Worth remembering: BiSeBrO3 has an ML-estimated bandgap of 3.2 eV. Worth remembering: Tl2CdSn3S8 has an ML-estimated bandgap of 2.1 eV. Worth remembering: Tl2CdSiO4 [I-42m] has an ML-estimated bandgap of 3.0 eV. Worth remembering: Na0.3K0.7AsSe2 has an ML-estimated bandgap of 1.9 eV.